These calculated values have been blurred a little, so none is exact

approximate hybrid DFT (HSE06) predicts that the chlorine–zinc complex (Cl(O)–Zn(Cu)) in cuprite (copper(I) oxide) (remark: the host may rearrange around Cl_O–Zn_Cu(-1); the host may rearrange around Cl_O–Zn_Cu(-2)) has a transition level above valence band (-1/-2) of 1.83 eV.